Machine-learning estimates, not calculations

hexagonal Sr(101̄0)/hexagonal TaB₂(101̄1) / ML-r2SCAN+rVV10 / work of separation: 1.8 J/m²